Estimates for ideal, clean interfaces

## HfRu(111)/ZnTiO3(0001) interface
ML-r2SCAN+rVV10 results
remark: this method failed a lab check: work of separation
work of separation: 2.6 J/m²

## P4132 Mo3Al2C(100) on Cmcm TiSi2(001)
ML-r2SCAN+rVV10 results
work of separation: 3.5 J/m²

## hexagonal Co(0001)/Nd2O2Te(103) interface
ML-r2SCAN+rVV10 results
remark: this method failed a lab check: work of separation
work of separation: 1.6 J/m²

## I4/mmm In(110) on I41/a AgTcO4(101)
ML-r2SCAN+rVV10 results
remark: this method failed a lab check: work of separation
work of separation: 0.9 J/m²

## ZrTe2(0001)/Pd7Se4(010) interface
ML-r2SCAN+rVV10 results
work of separation: 1 J/m²

## P21/m MoTe2(001) on P42/nmc HfO2(101)
ML-r2SCAN+rVV10 results
remark: this method failed a lab check: work of separation
work of separation: 0.5 J/m²

## TmTl(110)/LaNi2(111) interface
ML-r2SCAN+rVV10 results
work of separation: 2 J/m²

## Nb(110) deposited on scheelite-type CaMoO4(001)
ML-r2SCAN+rVV10 results
remark: this method failed a lab check: a work of adhesion's change between two substrates
work of separation: 2 J/m²

## SrAg5(10-10)/SnSe(111) (Cmcm) interface
ML-r2SCAN+rVV10 results
remark: this method failed a lab check: work of separation
work of separation: 1.3 J/m²

## SrSn(010)/LiPd(0001) interface
ML-r2SCAN+rVV10 results
work of separation: 1.7 J/m²

## TaO2(100)/InBi(001) interface
ML-r2SCAN+rVV10 results
work of separation: 0.7 J/m²

## YNiSb(100)/PtS2(0001) interface
ML-r2SCAN+rVV10 results
work of separation: 1.3 J/m²

## Ta2Si(101)/hexagonal NbN(10-11) interface
ML-r2SCAN+rVV10 results
work of separation: 4.3 J/m²

## Y(0001) deposited on tugarinovite-type MoO2(−101)
ML-r2SCAN+rVV10 results
remark: this method has passed no lab check, and failed one on pairs that react
work of separation: 3.7 J/m²

## Nb3Al2C(110)/PdGa(110) interface
ML-r2SCAN+rVV10 results
work of separation: 3.5 J/m²

## Fd-3m YPt2(100) on I41/a CaWO4(001)
ML-r2SCAN+rVV10 results
remark: this method failed a lab check: work of separation
work of separation: 1.4 J/m²